formula; space group; method; formation energy [eV per atom]
TlHg3Au2Cl15; I-4; ML-r²SCAN+rVV10; -0.70
hafnium titanium germanide (HfTiGe); I4/mmm, #139; ML-r²SCAN; -0.75